Surrogate-model predictions

Compound	Theory	Work of separation per unit area [J/m^2]
Pnnm CuSe2(101) on I41md NbAs(001)	surrogate r²SCAN+rVV10	3.67